These calculated values have been blurred a little, so none is exact.

For carbon at the nitrogen position paired with antisite nitrogen on the oxygen sublattice in sinoite (disilicon dinitride oxide), we find the approximate hybrid DFT (HSE06) (+2/+1) defect level below the bottom of the conduction band to be about 6.35 eV.
[approximate hybrid DFT (HSE06)] The donor ionization energy (+1/0) for aluminum at the indium position paired with aluminum at the indium position in c-indium oxide is 2.39 eV.
If approximate hybrid DFT (HSE06) is used for an oxygen vacancy paired with hydrogen at an interstitial site in B4 zinc oxide (remark: the atom fills the vacancy), the resulting (+3/+1) defect level below the bottom of the conduction band is 1.6 eV.
Property: (0/-1) defect level below the bottom of the conduction band; system: carbon at the oxygen position paired with lithium at an interstitial site in alpha-quartz silica; approximate hybrid DFT (HSE06) value: about 3.92 eV.
For germanium at the zirconium position paired with fluorine at an interstitial site in monoclinic zirconia (P2_1/c) (remark: Ge_Zr–F_i(+2) can rearrange into a lower defect; Ge_Zr–F_i can rearrange into a lower defect; the host may rearrange around Ge_Zr–F_i(+2)), approximate hybrid DFT (HSE06) gives the (+2/0) defect level below the bottom of the conduction band as 4.5 eV.
